Surrogate-model predictions

L12 Ni₃Si(110) on an orthorhombic GeAsSe(001) substrate was studied in ML-predicted r²SCAN+rVV10 (remark: this method failed a lab check: work of separation), where its work of separation W_sep equals 2 J m-2.

Within ML-predicted r²SCAN+rVV10, hexagonal Re(0001) on a cubic PbTiO₃(100) substrate (remark: this method failed a lab check: work of separation) is found to have a work of separation W_sep of 1.96 J m-2.

Within ML-predicted r²SCAN+rVV10, PbFCl-type BaHBr(001) on a trirutile MgSb₂O₆(100) substrate is found to have a work of separation W_sep of 0.75 J m-2.

hexagonal PtSn(10-10) on a tetragonal Ni₂B(211) substrate was studied in ML-predicted r²SCAN+rVV10, where its work of separation W_sep equals 2.34 J m-2.

Within ML-predicted r²SCAN+rVV10, Fm-3m Pt(100) on I41/amd TiO2(101) (remark: this method failed a lab check: work of separation) is found to have a work of separation W_sep of 1.02 J m-2.

cubic YMg(100) on a B2 TiRe(100) substrate was studied in ML-predicted r²SCAN+rVV10, where its work of separation W_sep equals 3.64 J m-2.

monoclinic Ir₄Si₅(10-1) on a trigonal CaZn₂As₂(0001) substrate was studied in ML-predicted r²SCAN+rVV10 (remark: this method failed a lab check: work of separation), where its work of separation W_sep equals 1.55 J m-2.

trirutile ZnSb₂O₆(100) on a tetragonal SnF₄(001) substrate was studied in ML-predicted r²SCAN+rVV10, where its work of separation W_sep equals 0.22 J m-2.

bcc Mo(110) on a tetragonal HgCdTe₂(112) [zincblende (110)] substrate was studied in ML-predicted r²SCAN+rVV10 (remark: this method failed a lab check: work of separation), where its work of separation W_sep equals 2.13 J m-2.

Within ML-predicted r²SCAN+rVV10, Pm-3m ScAl3(100) on Fm-3m CsF(100) (remark: this method failed a lab check: work of separation) is found to have a work of separation W_sep of 0.82 J m-2.

Within ML-predicted r²SCAN+rVV10, orthorhombic Pt₃Ge₂(100) on a trigonal Co₂AlSi₂(0001) substrate is found to have a work of separation W_sep of 3.44 J m-2.

hexagonal Dy(0001) on a tetragonal SrGa₄(112) substrate was studied in ML-predicted r²SCAN+rVV10, where its work of separation W_sep equals 2.1 J m-2.

Pm-3m MgPd(100) on R-3m Bi2Te2S(0001) was studied in ML-predicted r²SCAN+rVV10 (remark: this method failed a lab check: work of separation), where its work of separation W_sep equals 1.21 J m-2.

Within ML-predicted r²SCAN+rVV10, tetragonal Nb₂₁S₈(110) on a hexagonal Nd(0001) substrate is found to have a work of separation W_sep of 2.82 J m-2.

Within ML-predicted r²SCAN+rVV10, cubic ThN(111) on a NaCl-type ThGe(100) substrate is found to have a work of separation W_sep of 2.35 J m-2.

L12 VIr₃(100) on a cubic Ir(110) substrate was studied in ML-predicted r²SCAN+rVV10, where its work of separation W_sep equals 6.31 J m-2.